Surrogate-model predictions

Q: What does estimated r²SCAN+rVV10 give for I4/mmm VNi3(101) on Cmc21 Bi2SiO5(110) (remark: this method failed a lab check: work of separation)?
A: The work of separation is 2.84 J/m².

Task: estimate the estimated r²SCAN+rVV10 result for P63/mmc Co(0001) on I4/mmm Pr2O2Te(103) (remark: this method failed a lab check: work of separation).
Answer: work of separation 1.71 J/m²

Task: estimate the estimated r²SCAN+rVV10 result for Sc(0001) on Mg-ended MgB2(0001) (aluminium diboride structure) (remark: this method has passed no lab check, and failed one on pairs that react).
Answer: work of separation 2.14 J/m²

Q: What does estimated r²SCAN+rVV10 give for Fm-3m CoSi2(111) on R-3m CuInO2(01-12) (remark: this method failed a lab check: work of separation)?
A: The work of separation is 1.62 J/m².